AlZnLaSi2 [Immm] was studied in ML-r²SCAN, where its ΔEf equals -0.42 eV per atom.
AlPt2Rh8 [Pm] was studied in ML-r²SCAN, where its ΔEf equals -0.21 eV per atom.
ScHgNaSe3 [R-3c] was studied in ML-r²SCAN, where its ΔEf equals -1.23 eV per atom.
Ti4Cu10Te3 [P4/mmm] was studied in ML-r2SCAN+rVV10, where its ΔEf equals -0.24 eV per atom.